Wherever a method is named below, the value is a machine-learned estimate of what it would give, not a calculation or measurement. Some random noise has been added.

When the interface between Ag(001) and rhombohedral MoB2-type MoB2(10-14) containing an amount of F equivalent to 2/3 ML (remark: this method has passed no lab check, and failed one on pairs that react) is treated with ML-predicted r2SCAN+rVV10, the relaxed interfacial work of separation is about 0.93 J/m².
The segregation energy (best interface site versus semiconductor bulk, negative values favour pile-up) that ML-predicted r2SCAN assigns to an interface between Cd (hcp) and Si(001) containing the Sb_Si substitutional defect (remark: an idealized interface) is -1.6 eV.
Property: bulk-to-interface segregation energy; system: one S atom in an interstitial position sitting between the Mo3Ge film and the SiGe(110) surface (remark: an idealized interface); ML-predicted r2SCAN value: -2.1 eV.
With exchange and correlation described by ML-predicted r2SCAN, the work of separation after relaxation for scheelite-type HfGeO4(001) coated with Ag(001), with O impurities at 7.7e14 cm⁻² at the boundary (remark: not checked against measurements) is 0.3 J/m2.
Based on ML-predicted r2SCAN, the segregation energy (dopant energy at the best interface site minus that inside the semiconductor) for an extra Sc atom between lattice sites at the interface that Si(111) forms with ReSi (relaxed from COD 4124670) (remark: an idealized interface) is estimated at -1.8 eV.
In the ML-predicted HSE06 description of the O_Si substitutional defect and the Fe interstitial side by side in Si (Fd-3m), the association energy (energy released on pairing, with all species neutral) is 2.28 eV.
Note that the ML-predicted r2SCAN dopant segregation energy (positive if the dopant prefers the semiconductor interior to every interface site) for interstitial W at the junction of Pt3Sn and Ge(001) (remark: an idealized interface) is -3.0 eV.
